amorphous NdO0.33N0.78 in contact with 4H-SiC / ML-r2SCAN with hybrid band edges (remark: a learned potential made the glass; this method failed a lab check; 4f levels left out) / conduction band step from the semiconductor to the insulator: -0.87 eV
amorphous B0.6Nb0.4O1.9 in contact with GaN / ML-r2SCAN with hybrid band edges (remark: a learned potential made the glass; this method failed a lab check) / conduction band step from the semiconductor to the insulator: 1.36 eV